Estimates, from a fitted model

compound | ML-estimated fundamental gap [electron volts]
CoSAsO6 3.73
Sr2NiGa0.8Al0.2O5 1.63
Li3WBrS4 3.03
KEr2CuSe3.6Te0.4 1.53
Sc0.38Bi0.62TeI 0.74
GaAs0.04P0.96 2.21
CaCe2O4 3.02
Cs2Cd0.96Pt0.04Cl4 4.22
MgCa2MoO6 [Fm-3m, no. 225] 2.70
Yb2CdTe4 1.14
Cu2.88O0.12N 1.33
PbWSe2O9 3.73
GaSb0.3P0.7 1.71
B6SiPt 1.84
La4Cd3Sb2PtSe13 1.09
RbTi1.25Mo0.75O6 2.91
Br0.3HgI0.7 2.30
LiBiSe2 0.21
Bi0.03Sb0.97SI 1.85
CdSbS3 [P212121] 1.95
Zn0.34Te0.7Ga0.3As0.66 0.99
Y2.95P0.05Si5N9O 4.01
NaLa(Se2O5)2 [P42/nbc, no. 133] 4.53
K0.94Rb0.06Br [Fm-3m, no. 225] 7.13
AgSc0.75In0.25O2 3.37
RbTlS2 2.23
Na2Sn2Se5 1.99
LiBiBr4O12 4.03
Ta2Tl4Te11 0.48
Ag2HgGeTe4 0.39
Mn0.8648Pd0.0752Ge0.85Bi1.99Te5 0.25
MgSnAs2 1.11